Task: estimate the ML-r2SCAN with HSE06 band edges result for Bi on Sn's site in Li2MgSnS4 (space group I-4) (in the growth that favours it most) (remark: further charges may be stable).
Answer: energy of defect formation with the Fermi level at the gap centre 1.29 eV

Q: What does ML-r2SCAN+rVV10 give for Pm-3m KZnF3(100) on Fm-3m HfGe(100) (remark: this method failed a lab check)?
A: The work per unit area to separate the interface into two free surfaces is 1.31 J/m^2.

Task: estimate the ML-HSE06 result for a Zn antisite on the N site in ZnHfN2 (space group I4_1/amd) (remark: further charges may be stable).
Answer: charge-state transition level (+1/0) referenced to the VBM 1.83 eV

Task: estimate the ML-r2SCAN+rVV10 with HSE06 band edges result for orthorhombic BaAu2P4(001) covered by cubic CdSe(111)A.
Answer: band offset VBM(CdSe) − VBM(BaAu2P4) -0.82 eV

Task: estimate the ML-r2SCAN result for Zn3Cd on amorphous Al2O3 (remark: a learned potential made the glass; this method failed a lab check).
Answer: effective work function 3.79 eV

Q: What does ML-r2SCAN give for Ti2PdN (space group R3m)?
A: The shear modulus is 79 GPa.

Q: What does ML-r2SCAN give for TaNiIrAl (space group F-43m) (remark: without LO-TO splitting)?
A: The highest phonon wavenumber at q = 0 (without LO–TO splitting) is 290 1/cm.

Q: What does ML-r2SCAN give for YScRhCu (space group F-43m)?
A: The bulk modulus B0 is 106 GPa.

Q: What does ML-r2SCAN give for a-Ti–W–Al–Ta (48 at.% Ti, 26 at.% W, 20 at.% Al and 6 at.% Ta) (remark: a learned potential made the glass; the modulus is about 15% above a fully relaxed glass's)?
A: The Young's modulus (Y) is 130 GPa.

Q: What does ML-r2SCAN+rVV10 give for melt-quenched amorphous Sb–Te–Se (32 at.% Sb, 24 at.% Te and 44 at.% Se) (remark: a learned potential made the glass)?
A: The mass density ρm is 5.42 g/cm³.

Task: estimate the ML-HSE06 result for Rb3US4 (space group C2/m).
Answer: predicted bandgap 2.49 eV

Q: What does ML-r2SCAN+rVV10 with HSE06 band edges give for Al(111) on top of Y2Si2O7(110)?
A: The electron barrier height is 1.79 eV.

Q: What does ML-r2SCAN+rVV10 give for the monolayer MoSe2/Rh(111) interface?
A: The unrelaxed work of adhesion is 1.45 J/m^2.

Task: estimate the ML-r2SCAN+D3 result for melt-quenched amorphous Ge–As–S (24 at.% Ge, 13 at.% As and 63 at.% S) (remark: a learned potential made the glass).
Answer: formation energy -0.21 eV per atom

Task: estimate the ML model of the study of adsorption in HSE06 (starting from r2SCAN's structures) result for a (110)-oriented Pb3O4 surface (space group P4_2/mbc).
Answer: adsorption energy E_ads of OH calculated with the HSE06 hybrid functional 1.88 eV

Q: What does ML-DD-RSH-CAM with spin-orbit coupling give for Cd5Te4S (space group P3m1)?
A: The predicted bandgap is 1.19 eV.

Task: estimate the ML-r2SCAN result for half-Heusler TmPtSb.
Answer: effective mass of holes 0.207 m0

Task: estimate the ML-HSE06 result for Rb6Ge10O23 (space group Amm2).
Answer: predicted bandgap 4.97 eV

Q: What does ML-r2SCAN+rVV10 give for Ca2NiGa (space group R3m)?
A: The shear modulus is 9.9 GPa.

Q: What does ML-r2SCAN+rVV10 with HSE06 band edges give for fluorite CaF2(111) covered by rhombohedral BiI3(0001)?
A: The band offset VBM(BiI3) − VBM(CaF2) is 2.91 eV.

Q: What does ML-r2SCAN give for BaTeS3 (space group Pnma)?
A: The predicted bandgap is 2.14 eV.

Task: estimate the ML-r2SCAN+rVV10 result for Cs2Y2SeS3 (space group P3m1).
Answer: effective mass of holes 1.05 m0

Q: What does ML-r2SCAN+U give for MnFeSm2O6 (space group P21/c) (remark: 4f levels left out)?
A: The predicted bandgap is 0.96 eV.

Q: What does ML-r2SCAN, quasi-harmonic to first order give for Zr2CrRh (space group P4/mmm)?
A: The mean linear thermal expansion coefficient at 300 K from r2SCAN is 8.9 ppm/°C.